A fitted model's guesses for materials that may not exist (not first-principles results).

According to ML-hybrid DFT (HSE06), AlCs₃As₂ (space group Ibam, No. 72) has an estimated band gap of 1.18 eV.

According to ML-GW (G0W0@HSE06), Zn₂CaSb₂ (space group P3̄m1, No. 164) has an estimated band gap of 0.59 eV.

According to ML-hybrid DFT (HSE06), Co₂Nd₅O₁₂ (space group C2/m, No. 12) (remark: 4f levels left out) has an estimated band gap of 1.64 eV.

At the ML-hybrid DFT (HSE06) level, UMgO₂F₄ (space group C2/m, No. 12) shows an estimated band gap of 4.79 eV.

At the ML-hybrid DFT (HSE06) level, CoNiTe (space group P3̄m1, No. 164) shows an estimated band gap of 0.00 eV.

According to ML-GW (G0W0@HSE06), copper magnesium tin selenide (space group I4̄, No. 82) has an estimated band gap of 0.85 eV.

According to an ML model of an optimally tuned hybrid with spin-orbit coupling, Zn₃SeO₂ (space group Cc, No. 9) has an estimated band gap of 2.46 eV.

According to ML-hybrid DFT (HSE06), Hf₃YN₃ (space group R3̄m, No. 166) has an estimated band gap of 0.00 eV.

At the ML-hybrid DFT (HSE06) level, In₂Al₁₅Sc₃O₃₀ (space group C2, No. 5) shows an estimated band gap of 5.79 eV.

At the ML-DD-r2SCANH with spin-orbit coupling level, TlNbLi₃Cl₅O₂ (space group P2, No. 3) shows an estimated band gap of 4.20 eV.

At the ML-hybrid DFT (HSE06) level, tellurium(VI) oxide (space group P6₃/mcm, No. 193) shows an estimated band gap of 2.82 eV.

At the ML-HSE06+D3 level, Mg3RuI8 (space group R-3m) shows an estimated band gap of 2.71 eV.